Properties predicted by machine learning for materials that may not exist (not simulated directly)

ML-r2SCAN+rVV10 with HSE06 band edges predicts that a substitutional magnesium impurity at the silver site in silver tungsten sulfide Ag₂WS₄ (space group #121) (remark: further charges may be stable) has a (+/0) charge transition level above the VBM of 1.4 eV.
ML-r2SCAN with HSE06 band edges predicts that C vacancy in NaLi2B3C3 (space group Pnma) (remark: further charges may be stable) has a (+/0) charge transition level above the VBM of 0.9 eV.
ML-hybrid DFT (HSE06) gives a sodium vacancy in sodium magnesium aluminum telluride NaMg₂AlTe₄ (space group #7) (remark: further charges may be stable) a (+/0) charge transition level above the VBM of 0.3 eV.
ML-r2SCAN with HSE06 band edges gives interstitial Tl in TlNbTeO6 (space group Ima2) (remark: further charges may be stable) a (+/0) charge transition level above the VBM of 3.2 eV.